| crystal | theory | remark | work per unit area to separate the interface into two free surfaces [J/m2] |
|---|---|---|---|
| tetragonal Sn(100) on top of fcc Cu(110), coincidence cell 3 | ML-r2SCAN+rVV10 | this method failed a lab check | 2.2 |
| hexagonal Re(0001) on top of orthorhombic LiB3O5(100) | ML-r2SCAN+rVV10 | this method failed a lab check | 0.9 |
| orthorhombic YGe3(010) on top of rutile-type RuO2(100) | ML-r2SCAN+rVV10 | this method failed a lab check | 4.2 |
| P42/mnm IrO2(110) on I-42m Cu2CdSnS4(001) | ML-r2SCAN+rVV10 | this method failed a lab check | 1.0 |
| Pm-3m SrTl(100) on F-43m BeTe(100) | ML-r2SCAN+rVV10 | this method failed a lab check | 1.4 |
| cubic Cu3Au(100) on top of rhombohedral LiPb(10-11) | ML-r2SCAN+rVV10 | this method failed a lab check | 2.0 |
| P4/mbm Ta3B2(100) on Fm-3m Cs2PbCl6(110) | ML-r2SCAN+rVV10 | this method failed a lab check | 2.5 |
| hexagonal ZnO(0001)A on top of InSe(0001) [P6_3/mmc] | ML-r2SCAN+rVV10 | this method failed a lab check | 0.7 |
| P63/mmc Sc2O2S(0001) on Cmcm CaTi2O4(001) | ML-r2SCAN+rVV10 | this method failed a lab check | 1.5 |
| cubic InP(110) on top of cubic Ag2MoO4(110) | ML-r2SCAN+rVV10 | this method failed a lab check | 1.2 |
| trigonal MgCl2(0001) on top of cubic CdSe(110) | ML-r2SCAN+rVV10 | this method failed a lab check | 0.2 |
| P-3m1 Sc2C(0001) on I4/mmm Ca4As2O(001) | ML-r2SCAN+rVV10 | this method failed a lab check | 1.1 |
| tetragonal SrNb4O6(001) on top of tetragonal FeGa3(001) | ML-r2SCAN+rVV10 | this method failed a lab check | 1.5 |
| body-centered cubic Ta(110) on top of orthorhombic Si2N2O(110) | ML-r2SCAN+rVV10 | this method failed a lab check | 2.7 |
| P42/nmc ZrO2(101) on Fm-3m Cs2TeCl6(110) | ML-r2SCAN+rVV10 | this method failed a lab check | 0.4 |
| face-centered cubic Al(110) on top of pyrite-type PdSb2(110), coincidence cell 2 | ML-r2SCAN+rVV10 | this method failed a lab check | 1.8 |